Estimates, from a fitted model

# ML-estimated atomic volume Ω [Å³]; ML-estimated thermal expansion coefficient [10⁻⁶/K]; ML-estimated highest phonon frequency [cm⁻¹]
C4H11GeBIK2 13.46 31 3051
Lu3O6Sc 13.47 7.9 656
Ga3Y 19.26 18 217
Li4NdF8 10.49 25 526
Ge2HoOs2 17.42 9 295
Mn2SbW 15.72 14 248
H3C6OClN2 11.86 28 3355
ErFe6Tl6 18.13 18 243
As9Cl2Cu2P3S9 24.1 16 571
Sc2B6Rh21 12.68 9 519
Br2C4N4Na2Pt 19.49 29 2151
Ba3Br2In2S5 28.8 16 350
La2SbCuS5 22.0 14 347
K2LiO4P 14.14 25 1097
C8CdCl12F4Na6 20.7 31 1230
F8Ga2H6O8SSr3 11.11 19 2328
Ba8F13LaO3 19.39 19 410
C4O4Se3 20.3 26 2087
AgFH3O4Sb 11.08 20 2689
HgKN3O3Ti3 14.22 9 920
C2/c K2H2N2O7 13.37 39 2413
Sr3Ga2N4 16.01 11 640
Sn0.95Te0.05I4 45.5 29 193
ClF2H5N3OV8 9.73 13 1383
Bi2S6W 23.0 12 413
Rb4Se14Ti3 29.4 28 345
Ca3.6Ce0.4Bi3 32.2 17 201
O6PdTa2 11.83 4.2 877
FeNaO6WZr (No. 4) 11.55 10 810
Sr(GaSi)2 22.0 13 364
NaNiBAs2O11 13.40 17 1172
AuCa2Tl7 26.6 24 148